| crystal | space group | functional | estimated energy band gap [eV] |
|---|---|---|---|
| Tl$_3$ScO$_6$ | R3 | ML-HSE06 hybrid DFT | 1.45 |
| Rb2Bi2NpS6 | C2/m | ML-HSE06 hybrid DFT | 2.51 |
| Ba2SrLi6Si6O18 | P21 | ML-GW (G0W0 from r2SCAN) | 8.18 |
| BaCo$_2$Nb$_2$O$_8$ | I4$_1$/acd | ML-HSE06 hybrid DFT | 4.16 |
| Mg$_5$ZnO$_6$ | C2/m | ML-GW (G0W0 from HSE06) | 7.18 |
| Sr$_2$AgO$_2$Cl | R$\bar{3}$m | ML-HSE06 hybrid DFT | 4.20 |
| Th$_2$SnO$_6$ | P$\bar{3}$1m | ML-G0W0 with spin-orbit coupling | 5.33 |
| C7H12Cl3NO4Se | P-1 | ML-HSE06 hybrid DFT | 4.17 |
| F3 K1 Rb2 | No. 71 | ML-HSE06 hybrid DFT | 7.67 |
| KNaCaSn | F$\bar{4}$3m | ML-HSE06 hybrid DFT | 0.95 |
| caesium tetrafluoroaluminate (CsAlF$_4$) | P4/mbm | ML-HSE06 hybrid DFT | 9.32 |
| SrCu$_6$Si$_2$ | P2$_1$ | ML-HSE06 hybrid DFT | 0.00 |
| Y$_6$Sc$_9$PdSe$_{20}$ | P4/nmm | ML-HSE06 hybrid DFT | 0.00 |
| KBi(NH3) | Cm | ML-HSE06 hybrid DFT | 1.03 |
| C$_{11}$H$_{12}$O$_4$ | Cc | ML-DD-RSH-CAM with spin-orbit coupling | 6.43 |
| Ba2Zr3S8 | C2/m | ML-HSE06 hybrid DFT | 2.40 |
| Ba$_2$SiO$_2$S$_2$ | C2/m | ML-HSE06 hybrid DFT | 4.37 |
| BaCaNb$_4$ | Pm | ML-HSE06 hybrid DFT | 0.00 |
| Br6 Rb2 W1 | No. 148 | ML-HSE06 hybrid DFT | 1.07 |
| PaNb$_3$O$_6$ | R$\bar{3}$ | ML-HSE06 hybrid DFT | 1.23 |
| Na$_7$GaCr$_{10}$O$_{20}$ | R3m | ML-HSE06 hybrid DFT | 3.84 |
| Hg9Sc2Ge4F24 | P-1 | ML-HSE06 hybrid DFT | 0.00 |
| Cs$_2$PuBr$_6$ | P3m1 | ML-HSE06 hybrid DFT | 2.07 |
| Sn$_2$Ti$_3$PI | Fdd2 | ML-HSE06 hybrid DFT | 0.00 |